These calculated values have been blurred a little, so none is exact

| Crystal | Space group | System | Method | Remark | Result |
|---|---|---|---|---|---|
| HfZrO4 | Pc | Al_Hf-Mg_Hf pair, an ordered alloy | approximate HSE06 | the host may rearrange around Al_Hf–Mg_Hf(+1); a lower state of Al_Hf–Mg_Hf(+1) may be missing; the host may rearrange around Al_Hf(+1); the host may rearrange around Mg_Hf(+1); a lower state of Mg_Hf(+1) may be missing | binding energy (positive if they attract) (Fermi level at the host's own trapped hole's level) 1.06 eV |
| wurtzite AlN | P63mc | one Hf atom in place of a host Al atom in the first coordination shell of Hf substituting for Al | approximate HSE06 | - | association energy for Hf_Al(-1) + Hf_Al(-1) → Hf_Al–Hf_Al(-2) 1.16 eV |
| wurtzite GaN | - | Al_Ga-V_N pair | approximate HSE06 | - | energy lowering upon pairing, Al_Ga(0) + v_N(0) → Al_Ga–v_N(0) -0.67 eV |
| 4H-SiC | - | Si_C-Si_C pair | approximate HSE06 | - | E_B (neutral) 0.26 eV |
| c-Si | - | Au on Si's site next to Bi on Si's site | approximate HSE06 | - | reaction energy gain for Au_Si(0) + Bi_Si(+1) → Au_Si–Bi_Si(+1) 0.13 eV |
| germanium | - | complex of a N_Ge substitution and a Ge vacancy | approximate HSE06 | - | pair binding energy for a Fermi level at mid-gap 2.12 eV |
| bixbyite In2O3 | - | complex of a single N atom replacing O and interstitial F at nearest-neighbour separation | approximate HSE06 | N_O–F_i can rearrange into a lower defect; F_i can rearrange into a lower defect | binding energy of the complex formed via N_O(0) + F_i(-1) → N_O–F_i(-1) -0.11 eV |
| monoclinic ZrO2 | - | strontium replacing a zirconium atom beside lanthanum on the zirconium site | approximate HSE06 | the host may rearrange around La_Zr–Sr_Zr(0); the host may rearrange around Sr_Zr(0) | E_B (neutral) 0.72 eV |
| monoclinic HfO2 | P21/c | C_O-Ta_Hf complex | approximate HSE06 | - | binding energy (positive if they attract) (C_O(-2) + Ta_Hf(+1) → C_O–Ta_Hf(-1)) 1.4 eV |
| rutile SnO2 | - | substitutional In on the Sn site paired with Zn substituting for Sn at nearest-neighbour distance | approximate HSE06 | the host may rearrange around In_Sn–Zn_Sn(0) | energy gain upon In_Sn(0) + Zn_Sn(0) → In_Sn–Zn_Sn(0) 1.22 eV |
| orthorhombic Si2N2O | - | C_N-V_N pair | approximate HSE06 | C_N–v_N can rearrange into a lower defect; v_N(+3) can rearrange into a lower defect; v_N can rearrange into a lower defect | binding energy (positive if they attract) (C_N(0) + v_N(+3) → C_N–v_N(+3)) 0.09 eV |
| zinc-blende InP | - | C substituting for P and Be at a site normally held by In side by side | approximate HSE06 | - | binding energy of the -2 complex -1.25 eV |
| InGaZnO4 | P2/m | Li occupying one Zn site directly beside Zn on the Ga sublattice, an ordered alloy | approximate HSE06 | - | pair binding energy at total charge -2 -0.41 eV |
| α-Al2O3 | - | complex of Ga at an Al site and Ti substituting for Al | approximate HSE06 | - | charge-conserving binding energy for Ga_Al(0) + Ti_Al(+1) → Ga_Al–Ti_Al(+1) 0.31 eV |
| alpha-quartz SiO2 | - | interstitial F as a nearest neighbour of the Hf-on-Si substitution | approximate HSE06 | Hf_Si–F_i can rearrange into a lower defect; F_i can rearrange into a lower defect | binding energy when E_F lies at mid-gap 1.03 eV |
| B4 ZnO | - | extra Li atom between lattice sites as a nearest neighbour of substitutional Na on the Zn site | approximate HSE06 | a level of Na_Zn may be missing | pair binding energy at total charge 0 0.48 eV |
| molybdenite (MoS2) | P63/mmc | P in place of one S atom beside Cl on the S site | approximate HSE06 | - | energy gain upon Cl_S(0) + P_S(-1) → Cl_S–P_S(-1) -0.17 eV |
| BN | F-43m | first-neighbour pair formed by the O_N substitutional defect and the C_N substitutional defect | approximate HSE06 | - | binding energy of the neutral pair 5.58 eV |
| diamond (C) | - | N_C-N_C complex | approximate HSE06 | - | complex binding energy for total charge 0 4.12 eV |